Estimates, from a fitted model

# ML-estimated α_L [10⁻⁶/K]; ML-estimated highest optical phonon frequency [cm⁻¹]
Mn10Fe4Si13: 11, 452
Sr3Ir2(SiO4)3 (Ia-3d): 7.3, 966
Na3GaCo2As4: 21, 319
Lu1.95Yb0.05O3: 7.8, 636
Cu2Ga0.02Ge0.98Se3 (Imm2): 9, 282
Mo0.26V0.74: 8.0, 293
Lu0.22Dy0.78VO4: 4.6, 896
Ir3Sb2: 8.0, 224
Cs2Se (Fm-3m): 33, 95.4
LiCu7: 18, 351
YbAlSi (P63/mmc): 13, 382
Eu4Er3Cr3Te3O24: 6.3, 762
Cu0.26Co0.74: 14, 277
Cu5Pd3Sr3Tl3: 19, 189
Ti0.2Zr0.8C0.97: 7.5, 600
Mg2CuO2F2: 12, 672